ML-r²SCAN+rVV10 predicts that γ-Sr2GeSe4 (at 300 K) has a median free path (heat carriers) of 6.4 nm. ML-r2SCAN meta-GGA gives Al2ZnAu7 (I4/mmm) an interband ε2 (0.75 eV) of 66. ML-r2SCAN meta-GGA predicts that NaH2PO3 (Pna2_1) has a vibrational free energy (1000 K) of -92 meV/atom. ML-r²SCAN shifted to the HSE06 gap gives ZnH2V2O7 (C2/c) a refractive index at long wavelengths of 1.95. ML-r2SCAN meta-GGA predicts that CaZn4Al2 (Cmmm) has a plasmonic quality −ε1/ε2 at 633 nm of 0.14. ML-r²SCAN with spin–orbit coupling gives Zr7ThO8Se8 (R3) a conduction spin splitting of 1.5 meV. ML-r2SCAN meta-GGA predicts that Y3Ir2PtIn2Mg (Amm2) has a predicted band gap with spin-orbit coupling of 0.00 eV. ML-r²SCAN shifted to the HSE06 gap predicts that Ba2Cs3P7O21 (P-1) has an onset of direct absorption at 1 per μm of 7.91 eV. ML-HSE06 hybrid DFT gives the (113) facet of SnZnSr2Se3S (P2_1/m) (from the bulk band edges) an electron affinity of 2.65 eV. ML-r²SCAN+rVV10 shifted to the HSE06 gap gives SrYAlS4 (P21/m) an efficiency of an ideal solar cell 0.5 μm thick by direct absorption of 1.0 %. ML-r2SCAN meta-GGA predicts that Au2CoY8 (C2/m) has a log moment slope with log volume of 1.42. ML-r²SCAN with spin–orbit coupling gives Au2BaSiSe4 (Pnnm) a valence spin splitting coefficient α of 0.0424 eV Å.